Estimates, from a fitted model

Table. ML-estimated melting temperature [K].
F14Hf2O3S3 | 466
K3LaBr6 | 895
Ca0.4F2Sr0.6 | 1567
SnY2 | 2171
Pt7Sn | 1714
AlO | 1923
In9Ir8Yb26 | 1188
CHfMg | 2313
Pd40H42 | 1085
CeGaI | 1343
I3NiRb | 875
Cr3Eu2Ga | 1193
BrInSe | 910
Au3La | 1514
F3Nd2Si5 | 1405
Sn2SbS2Cl3 | 638